# Surrogate-model predictions for real and hypothetical materials (not calculations)

When V2Fe7C (P-6m2, hexagonal) is calculated with ML-r2SCAN, the ferromagnetic stabilization energy relative to the lowest competing magnetic order is 31 meV per magnetic atom.
We ran ML-r2SCAN on W2Mo2Fe (P4/nmm, tetragonal) and found that its ferromagnetic stabilization energy relative to the lowest competing magnetic order is -14 meV per magnetic atom.
We ran ML-r2SCAN on AgNi2O4 (Pmmn, orthorhombic) and found that its ferromagnetic stabilization energy relative to the lowest competing magnetic order is 1 meV per magnetic atom.
When FeMg47Si23La (P1, triclinic) is calculated with ML-r2SCAN, the ferromagnetic stabilization energy relative to the lowest competing magnetic order is 1 meV per magnetic atom.
We ran ML-r2SCAN+U on NbFe2CoSb2O12 (P-3, trigonal) and found that its ferromagnetic stabilization energy relative to the lowest competing magnetic order is -36 meV per magnetic atom.
When Rb2VAgNF5 (R-3m, rhombohedral) is calculated with ML-r2SCAN, the ferromagnetic stabilization energy relative to the lowest competing magnetic order is -2 meV per magnetic atom.
We ran ML-r2SCAN on CeSb4Mn2 (I4/mmm) and found that its ferromagnetic stabilization energy relative to the lowest competing magnetic order is -43 meV per magnetic atom.
When RePb8Zn7Si16P32 (C2) is calculated with ML-r2SCAN, the ferromagnetic stabilization energy relative to the lowest competing magnetic order is -2 meV per magnetic atom.